Estimates for ideal, clean interfaces

Crystal & Theory & Remark & Work of separation (WoS) [J m⁻²] \\
\hline
cubic LaRu₂(100)/cubic YbIn(100) & ML-predicted r2SCAN+rVV10 & - & 3.11 \\
tetragonal NbRu(101)/tetragonal ZrSiO₄(100) & ML-predicted r2SCAN+rVV10 & this method failed a lab check: work of separation & 1.51 \\
trigonal SrZn₂P₂(0001)/orthorhombic Ta₃N₅(001) & ML-predicted r2SCAN+rVV10 & - & 1.41 \\
cubic Cu(100)/tetragonal AgIn₅Se₈(001) & ML-predicted r2SCAN+rVV10 & this method failed a lab check: work of separation & 1.15 \\